# ML estimates for materials that may not exist

When KLiCrO4 [Cmcm] is calculated with ML-r²SCAN+U, the ΔH$_f$ is -2.1 eV atom⁻¹.
When rhombohedral Rh$_3$CrHf$_2$ [R-3m] is calculated with ML-r2SCAN, the ΔH$_f$ is -0.6 eV atom⁻¹.
When monoclinic Al$_2$Ca$_4$KSb$_5$ [P2$_1$] is calculated with ML-r²SCAN+rVV10, the ΔH$_f$ is -0.9 eV atom⁻¹.
We ran ML-r²SCANh on HfZrPt2Ge2 [P-4m2] and found that its ΔH$_f$ is -1.2 eV atom⁻¹.
We ran ML-r2SCAN on orthorhombic GeNCl [Pca2$_1$] and found that its ΔH$_f$ is -0.5 eV atom⁻¹.
When Ra3Cu2Fe2O5S2 [Imm2] is calculated with ML-r2SCAN, the ΔH$_f$ is -1.9 eV atom⁻¹.
When monoclinic V$_3$Si$_3$Mo$_3$P$_3$Pt$_2$O$_{32}$ [C2/m] is calculated with ML-r²SCAN+U, the ΔH$_f$ is -2.2 eV atom⁻¹.
We ran ML-r2SCAN on triclinic Ti$_3$ScS$_6$ [P-1] and found that its ΔH$_f$ is -1.7 eV atom⁻¹.
When trigonal TaKS$_4$ [P3$_1$] is calculated with ML-r²SCAN+rVV10, the ΔH$_f$ is -1.1 eV atom⁻¹.
We ran ML-r²SCAN+rVV10 on monoclinic Np$_2$NaAu$_3$S$_6$ [C2/m] and found that its ΔH$_f$ is -1.1 eV atom⁻¹.
We ran ML-r2SCAN on trigonal NbSrSbO$_6$ [P-31c] and found that its ΔH$_f$ is -2.6 eV atom⁻¹.
When trigonal ZrTaSiC [P-3m1] is calculated with ML-r2SCAN, the ΔH$_f$ is -0.7 eV atom⁻¹.
When Cu16C7SbTe8 [P-1] is calculated with ML-HSE06, the ΔH$_f$ is 0.0 eV atom⁻¹.
We ran ML-PBEsol on W7Ir [R-3m] and found that its ΔH$_f$ is 0.0 eV atom⁻¹.
We ran ML-r2SCAN on Ra2MgWO6 [C2/m] and found that its ΔH$_f$ is -2.9 eV atom⁻¹.
We ran ML-r2SCAN on tetragonal Ag$_2$ZnTi$_5$ [I4/mmm] and found that its ΔH$_f$ is 0.0 eV atom⁻¹.